Rough figures, taken from calculations and perturbed at random

Compound	Symmetry	System	Method	Remark	Result
rutile TiO2	-	mobile interstitial B with charge +3	approximate r2SCAN	-	energy barrier for diffusion (excluding formation) (along [0 0 1]) 1.07 eV
Y2O3	Ia-3	Ru interstitial in the +2 charge state, bixbyite	approximate r2SCAN	At the highest saddle the closed shell isn't the lowest electronic state; If the spin changes on the way, to 2 unpaired electrons, the barrier in r2SCAN could be as low as 3.00 eV; If the spin changes on the way, to 2 unpaired electrons, the barrier in HSE06 could be as low as 3.08 eV; If the spin changes on the way, to 4 unpaired electrons, the barrier in r2SCAN in the smaller cell could be as low as 3.35 eV	hopping barrier for long-range diffusion (in all three dimensions) 3.98 eV
ZnO	P63mc	S on O moving with a neighbouring V_O in charge state 0, wurtzite	approximate r2SCAN	In r2SCAN, at the highest saddle, a mostly filled level lies 0.18 eV above the host's conduction edge, so with that method's gap the defect may not hold this charge there	rate-limiting migration barrier (within the (0 0 1) plane) 2.82 eV
quartz-type GeO2	-	+3 state of Cr atom at an interstitial site, unpaired electrons: 3	approximate HSE06	-	rate-limiting migration barrier (along [0 0 1]) 0.51 eV
zinc-blende InP	-	Au on interstitial sites, q = +1	approximate r2SCAN	-	kinetic barrier to long-range diffusion (in all three dimensions) 0.82 eV
BN	F-43m	vacancy-mediated S diffusion, zinc-blende, on N's site, paired with a vacancy of N, charge +2	approximate r2SCAN	-	kinetic barrier to long-range diffusion (in all three dimensions) 7.02 eV
YF3	Pnma	interstitial Ge diffusion, orthorhombic, charge 0	approximate HSE06	-	hopping barrier for long-range diffusion (along [0 1 0]) 0.39 eV
HfO2	P21/c	Au migration by the interstitial mechanism, monoclinic, charge -1	approximate r2SCAN	The r2SCAN search in 96 sites also met a path whose top is at only about 1.6 eV	activation energy for migration (within the (1 0 0) plane) 2.5 eV